Estimates for ideal, clean interfaces

Q: What does estimated r2SCAN+rVV10 give for Zr3AlN (021) [Cmcm] covered by ScSi (010) [Cmcm]?
A: The interface separation energy is 2.37 J m⁻².

Task: estimate the estimated r2SCAN+rVV10 result for Ru (10-11) [P63/mmc] covered by Th (100) [Fm-3m].
Answer: interface separation energy 4.28 J m⁻²

Q: What does estimated r2SCAN+rVV10 give for Sr4As2O (101) [I4/mmm] covered by CuAl2 (110) [I4/mcm] (remark: this method failed a lab check: work of separation)?
A: The interface separation energy is 1.25 J m⁻².

Task: estimate the estimated r2SCAN+rVV10 result for I41md TaAs(001) on Fm-3m Rh(111).
Answer: interface separation energy 6.11 J m⁻²

Task: estimate the estimated r2SCAN+rVV10 result for P6/mmm ThNi2(0001) on P63/mmc MoTe2(0001) (remark: this method failed a lab check: work of separation).
Answer: interface separation energy 1.42 J m⁻²

Task: estimate the estimated r2SCAN+rVV10 result for CaAgAs (10-10) [P-62m] covered by NbGe2 (10-11) [P6222] (remark: this method failed a lab check: work of separation).
Answer: interface separation energy 1.81 J m⁻²

Q: What does estimated r2SCAN+rVV10 give for Sr2Ta2O7 (010) [Cmcm] covered by CaWO4 (001) [I41/a]?
A: The interface separation energy is 0.47 J m⁻².

Task: estimate the estimated r2SCAN+rVV10 result for Pm-3n V3Sn(100) on I41/amd TbVO4(110) (remark: this method failed a lab check: work of separation).
Answer: interface separation energy 2.15 J m⁻²

Q: What does estimated r2SCAN+rVV10 give for Pa-3 PtP2(100) on P-3m1 BaMg2Bi2(0001)?
A: The interface separation energy is 1.21 J m⁻².

Q: What does estimated r2SCAN+rVV10 give for Pnma IrSi(011) on P63mc InN(10-10) (remark: this method failed a lab check: work of separation)?
A: The interface separation energy is 3.07 J m⁻².

Task: estimate the estimated r2SCAN+rVV10 result for Rb2TeCl6 (100) [Fm-3m] covered by TaN (100) [Fm-3m] (remark: this method failed a lab check: work of separation).
Answer: interface separation energy 0.51 J m⁻²

Task: estimate the estimated r2SCAN+rVV10 result for Rb3AuO (110) [Pm-3m] covered by ZrB2 (0001) [P6/mmm] (remark: this method failed a lab check: work of separation).
Answer: interface separation energy 0.67 J m⁻²

Q: What does estimated r2SCAN+rVV10 give for CaSO4 (010) [Cmcm] covered by PbF4 (001) [I4/mmm]?
A: The interface separation energy is 0.27 J m⁻².

Task: estimate the estimated r2SCAN+rVV10 result for P63/mmc V2AlC(0001) on F-43m AlAs(110) (remark: this method failed a lab check: work of separation).
Answer: interface separation energy 2.86 J m⁻²

Task: estimate the estimated r2SCAN+rVV10 result for TaC (110) (rock salt type) with a Pt3Sn (111) overlayer (remark: this method has passed no lab check, and failed one on pairs that react).
Answer: work of interfacial separation per unit area 4.1 J m⁻²

Q: What does estimated r2SCAN+rVV10 give for ZrCoBi (110) [F-43m] covered by Ca4As2O (001) [I4/mmm]?
A: The interface separation energy is 1.06 J m⁻².